Machine-learning estimates for real and hypothetical materials (not first-principles results):

## Ca2Pd5Zn12 (R-3m)
ML-r2SCAN results
ε_2^inter(3 eV): 7.33

## Ca6Fe6Cu8Ni3Ru (Immm)
ML-r2SCAN results
ε_2^inter(3 eV): 10.0

## orthorhombic ErZr3NbNi16Mo3 (Imm2, #44)
ML-r2SCAN results
ε_2^inter(3 eV): 20.0

## orthorhombic Mn2Fe3Co6Ge (Immm, #71)
ML-r2SCAN results
ε_2^inter(3 eV): 20.4

## orthorhombic Ta2Ir5Si (Pmm2, #25)
ML-r2SCAN results
ε_2^inter(3 eV): 25.7

## orthorhombic CaSnMn3 (Pmn2_1, #31)
ML-r2SCAN results
ε_2^inter(3 eV): 11.6

## orthorhombic Ca4Zr4Ga6B2Pt3 (Cmme, #67)
ML-r2SCAN results
ε_2^inter(3 eV): 12.1

## Sc2Pt4ZnSi (Amm2)
ML-r2SCAN results
ε_2^inter(3 eV): 14.1

## triclinic BaCaZnGeRh2 (P1, #1)
ML-r2SCAN results
ε_2^inter(3 eV): 9.5

## tetragonal ZrRh2Al2 (P4/nmm, #129)
ML-r2SCAN results
ε_2^inter(3 eV): 13.5

## triclinic Ba3Si2GePd4Rh8 (P-1, #2)
ML-r2SCAN results
ε_2^inter(3 eV): 11.8

## orthorhombic Ba3SiSe2 (Immm, #71)
ML-r2SCAN results
ε_2^inter(3 eV): 3.89